Estimated by a model fitted to DFT

R-3m Tl2O(0001) on P-3m1 TiS2(0001); ML-r2SCAN+rVV10; ideal work of separation 0.42 J/m^2
zinc-blende BeTe(110) covered by tetragonal CuGaSe₂(103); ML-r2SCAN+rVV10; ideal work of separation 0.36 J/m^2
cubic CsPbBr₃(110) covered by hexagonal Zr(0001); ML-r2SCAN+rVV10 (remark: this method failed a lab check: work of separation); ideal work of separation 1.44 J/m^2
rhombohedral ScCl₃(0001) covered by hexagonal Hf(0001); ML-r2SCAN+rVV10 (remark: this method failed a lab check: work of separation); ideal work of separation 0.6 J/m^2